Estimated by a model fitted to DFT

Crystal & Functional & Remark & Work of separation [J m-2] \\
\hline
rhombohedral CuRhO2 (10-11) with a tetragonal CdGeAs2 (100) overlayer & ML-predicted r²SCAN+rVV10 & - & 1.9 \\
orthorhombic YF3 (010) with a CrB-type TaB (001) overlayer & ML-predicted r²SCAN+rVV10 & this method failed a lab check: work of separation & 1.1 \\
monoclinic CuAl (11-2) with a trigonal Ni2In3 (01-11) overlayer & ML-predicted r²SCAN+rVV10 & - & 2.3 \\
Cmcm NiB(111) on Pm-3m TbHg(110) & ML-predicted r²SCAN+rVV10 & - & 2.8 \\